The following values are all machine-learning estimates of the named functional's results, rather than calculations or measurements. Some random noise has been added.

Density functional theory with ML-predicted HSE06 puts the binding energy (separated minus paired, all defects neutral) for substitutional Sc on the Si site immediately neighbouring substitutional N on the Ge site in SiGe, ordered as zinc blende (the real alloy is random) at 2.8 eV.
ML-predicted HSE06 predicts the pair binding energy (neutral charge states, negative if unbound) for the nearest-neighbour configuration of a substitutional Cl atom and Mo at a site normally held by Ge in germanium to be 1.9 eV.
[ML-predicted HSE06] The neutral binding energy (referenced to the two isolated neutral defects, positive if pairing is favoured) for a complex of the vanadium-on-Ge substitution and a single S atom replacing Ge at nearest-neighbour separation in SiGe (F-43m) is 1.2 eV.
For a monovacancy with two C substituted in its first shell in Si (remark: all defects neutral), we find the ML-predicted HSE06 total vacancy-dopant binding energy to be 1.23 eV.
The short answer is that the ML-predicted HSE06 pair binding energy for a single Sc atom replacing Ge next to B at an interstitial site in SiGe, ordered as zinc blende (the real alloy is random) (remark: all defects neutral) is about 4.1 eV.
The value we adopt for the ML-predicted HSE06 binding energy (cost of moving the two defects far apart, all species neutral) of an extra Li atom between lattice sites and interstitial S side by side in Ge (Fd-3m) is 1.0 eV.
In the case of the nearest-neighbour pair of one C atom in place of a host Si atom and Na at a site normally held by Si in silicon (remark: all defects neutral), the binding energy from ML-predicted HSE06 is 1.40 eV.
